Learned estimates of DFT results for materials that may not exist (not simulated directly).

With ML-DFT-r2SCAN, we obtain for Rh3Pt4Zn in Cmmm, No. 65 a daylight through a 10 nm film of 15.4 %.
Calculations on HfFeAuZn in F-43m, No. 216 with ML-DFT-r2SCAN yield a daylight through a 10 nm film of 30.7 %.